Estimates, from a fitted model

Columns: ML-estimated formation energy [eV/atom]; ML-estimated Debye temperature [kelvin]
Cs2Se: -1.32 114
Mn4Nb0.4Ta1.6O9: -2.54 426
Cu4C (copper carbide): 0.29 342
Cd3S4 (P21/c): -0.60 225
Sb2PdO4: -1.28 224
Tc2As: -0.19 402
TlSeW: -0.19 144
Sr2Ru3O8 (strontium ruthenium oxide): -1.87 358
CdHFO: -1.67 301
intermetallic Tm3Ir4: -0.82 221
Rb7Ga5O2: -0.64 167
NiTb2S4 (nickel terbium sulfide): -1.78 297
SGe3: -0.19 259
AgGe (silver germanide): 0.09 234
intermetallic Ga2Sn: -0.02 221
MgBr2O10: -0.23 227
Ta5Ge3 (tantalum germanide): -0.40 346
intermetallic Ta3Ga: -0.17 243
MnH4VO4: -1.52 477
GdTi4Te3Se2: -1.14 265
MnTeO3: -1.54 305
LiBrO2: -0.84 242
Eu3NbO7 (europium niobium oxide): -3.36 395
tin sesquiselenide (Sn2Se3): -0.44 171
Ag2MnO3 (silver manganese oxide): -1.01 270
intermetallic ReHg12: 0.12 87.0
Al2Te7Ti2: -0.71 179
Nd3TcO7 (neodymium technetium oxide): -3.13 405
CoI3: -0.26 122
intermetallic Eu4MgSc2: -0.08 156
SrH2O2: -2.01 337
CuMgO2 (copper magnesium oxide) (Pmna, no. 53): -1.93 571